Estimated by a model fitted to DFT

Calculations on MoN(10−11) (δ-MoN structure) covered by Ce(001) with ML-predicted r2SCAN+rVV10 (remark: this method has passed no lab check, and failed one on pairs that react) yield a work of separation of 3.59 J/m².
Calculations on the LaOBr(001)/cubic CsPbBr3(100) interface with ML-predicted r2SCAN+rVV10 yield a work of separation of 0.31 J/m².